Machine-learning estimates, not calculations

beta-Ga$_2$O$_3$, Sc dopant on a Ga site adjacent to interstitial Ni (Sc$_\text{Ga}$–Ni$_\text{i}$) | ML-estimated HSE06 | pairing energy for (Sc$_\text{Ga}$-Ni$_\text{i}$)$^{+2}$ from Sc$_\text{Ga}^{0}$ + Ni$_\text{i}^{+2}$ (isolated defects minus complex): 0.05 eV
c-Si, substitutional Pt adjacent to interstitial Fe (Pt$_\text{Si}$–Fe$_\text{i}$) | ML-predicted HSE06 | pairing energy for (Pt$_\text{Si}$-Fe$_\text{i}$)$^{+1}$ from Pt$_\text{Si}^{0}$ + Fe$_\text{i}^{+1}$ (isolated defects minus complex): 0.71 eV
zinc-blende GaAs (space group F-43m), Br on As's site next to In on Ga's site | estimated HSE06 (remark: shallow levels aren't counted) | transition level (+2/0) below E$_c$: 0.38 eV
sinoite (Si$_2$N$_2$O), Li dopant on a Si site adjacent to a Mg dopant on a Si site (Li$_\text{Si}$–Mg$_\text{Si}$) | ML-estimated HSE06 (remark: shallow levels aren't counted) | double acceptor level (-1/-2) above E$_v$: 2.35 eV
cubic BAs (space group F$\bar{4}$3m), Hf dopant on a B site adjacent to interstitial Cl (Hf$_\text{B}$–Cl$_\text{i}$) | ML-estimated HSE06 (remark: shallow levels aren't counted) | double donor level (+2/+1) above E$_v$: 0.48 eV
zinc blende ZnS (space group F$\bar{4}$3m), Ga interstitial migration, 1+ charge state | surrogate r2SCAN | migration barrier: 1.01 eV
diamond-cubic C (space group Fd$\bar{3}$m), S interstitial migration, 1+ charge state | surrogate r2SCAN | migration barrier: 2.92 eV
A-type La$_2$O$_3$, Al dopant on a La site adjacent to interstitial Mn (Al$_\text{La}$–Mn$_\text{i}$) | ML-estimated HSE06 | pairing energy for (Al$_\text{La}$-Mn$_\text{i}$)$^{+1}$ from Al$_\text{La}^{0}$ + Mn$_\text{i}^{+1}$ (isolated defects minus complex): 0.88 eV
monoclinic HfO$_2$, P dopant on a Hf site adjacent to interstitial Be (P$_\text{Hf}$–Be$_\text{i}$) | ML-HSE06 | pairing energy for E$_F$ at the CBM (isolated defects minus complex): 1.87 eV
zinc blende InP (space group F$\bar{4}$3m), Ga dopant on a P site adjacent to a Sn dopant on an In site (Ga$_\text{P}$–Sn$_\text{In}$) | ML-HSE06 | pairing energy for (Ga$_\text{P}$-Sn$_\text{In}$)$^{0}$ from Ga$_\text{P}^{-1}$ + Sn$_\text{In}^{+1}$ (isolated defects minus complex): 0.73 eV
2H-MoS2 (space group P63/mmc), Re on Mo's site next to Re on Mo's site | estimated HSE06 (remark: shallow levels aren't counted) | donor level (+1/0) above E$_v$: 0.77 eV
rutile SnO$_2$, Mn dopant on a Sn site adjacent to a Ta dopant on a Sn site (Mn$_\text{Sn}$–Ta$_\text{Sn}$) | estimated HSE06 | pairing energy for (Mn$_\text{Sn}$-Ta$_\text{Sn}$)$^{0}$ from Mn$_\text{Sn}^{-1}$ + Ta$_\text{Sn}^{+1}$ (isolated defects minus complex): 0.79 eV
monoclinic ZrO$_2$ (space group P2$_1$/c), Al dopant on a Zr site adjacent to a Re dopant on a Zr site (Al$_\text{Zr}$–Re$_\text{Zr}$) | ML-HSE06 | pairing energy for neutral defects (isolated defects minus complex): 3.12 eV
cubic BN (space group F$\bar{4}$3m), interstitial Cu adjacent to interstitial Mn (Cu$_\text{i}$–Mn$_\text{i}$) | surrogate HSE06 | pairing energy for (Cu$_\text{i}$-Mn$_\text{i}$)$^{+4}$ from Cu$_\text{i}^{+2}$ + Mn$_\text{i}^{+2}$ (isolated defects minus complex): -1.52 eV
theta-Al$_2$O$_3$, B dopant on an Al site adjacent to interstitial F (B$_\text{Al}$–F$_\text{i}$) | ML-predicted HSE06 | pairing energy for neutral defects (isolated defects minus complex): 0.69 eV
anatase TiO2 (space group I41/amd), vacancy of Ti next to interstitial Li | ML-estimated HSE06 | pairing energy for (v$_\text{Ti}$-Li$_\text{i}$)$^{+1}$ from v$_\text{Ti}^{0}$ + Li$_\text{i}^{+1}$ (isolated defects minus complex): 0.73 eV
4H-SiC, O dopant on a Si site adjacent to a S dopant on a Si site (O$_\text{Si}$–S$_\text{Si}$) | estimated HSE06 (remark: shallow levels aren't counted) | double donor level (+2/+1) above E$_v$: 1.74 eV
zircon-type HfSiO$_4$, In dopant on a Si site adjacent to a N dopant on an O site (In$_\text{Si}$–N$_\text{O}$) | ML-estimated HSE06 (remark: shallow levels aren't counted) | triple donor level (+3/+2) below E$_c$: 5.77 eV
monoclinic InGaZnO$_4$ (space group P2/m), I dopant on an O site adjacent to interstitial F (I$_\text{O}$–F$_\text{i}$), ordered alloy | estimated HSE06 (remark: shallow levels aren't counted) | double donor level (+2/+1) below E$_c$: 2.17 eV
wurtzite GaN, Zn dopant on a Ga site adjacent to interstitial Cu (Zn$_\text{Ga}$–Cu$_\text{i}$) | ML-HSE06 | pairing energy for E$_F$ at midgap (isolated defects minus complex): 0.93 eV
wurtzite ZnO (space group P63mc), Sn on Zn's site next to interstitial K | estimated HSE06 | pairing energy for (Sn$_\text{Zn}$-K$_\text{i}$)$^{+1}$ from Sn$_\text{Zn}^{+1}$ + K$_\text{i}^{+1}$ + e⁻ (isolated defects minus complex): -0.03 eV
tetragonal SrTiO$_3$, Al dopant on a Ti site adjacent to a Si dopant on a Sr site (Al$_\text{Ti}$–Si$_\text{Sr}$) | surrogate HSE06 | pairing energy for (Al$_\text{Ti}$-Si$_\text{Sr}$)$^{+1}$ from Al$_\text{Ti}^{-1}$ + Si$_\text{Sr}^{+2}$ (isolated defects minus complex): 0.18 eV
zinc blende Si$_{0.5}$Ge$_{0.5}$, interstitial Cu adjacent to interstitial Fe (Cu$_\text{i}$–Fe$_\text{i}$), ordered alloy | ML-estimated HSE06 | pairing energy for E$_F$ at the CBM (isolated defects minus complex): 0.47 eV
zinc blende GaP (space group F$\bar{4}$3m), vacancy-assisted diffusion of substitutional Sb on Ga sites, 1- charge state | ML-r2SCAN | migration barrier: 2.35 eV